We used a machine-learned model to estimate what the named method would give for every value below; these are not calculations or measurements. Some random noise has been added.

The binding energy (positive if they attract) (between neutral defects) that ML-predicted HSE assigns to a W_i-Va_Cu pair in cuprite (red copper oxide) is about 2.7 eV.
What does ML-predicted HSE give for the binding energy (positive if they attract) (between neutral defects) of an O vacancy defect complexed with a Ta atom occupying a Ti lattice site (Vac_O–Ta_Ti) in tetragonal STO? -0.6 eV.
Question: For the Al_i–Au_i complex in h-BN, what is the binding energy (positive = bound) for neutral defects in ML-predicted HSE? Answer: about 3.6 eV.
ML-predicted HSE | a Zn–F defect pair (Zn_Ti–F_i) in anatase TiO2 | binding energy of the complex (neutral defects, positive means attraction) | 0.8 eV
Going by ML-predicted HSE, the binding energy (neutral pair from neutral constituents, > 0 is attractive) for sulfur in an interstitial position next to ruthenium on the beryllium site in wurtzite BeO should be 7.2 eV.
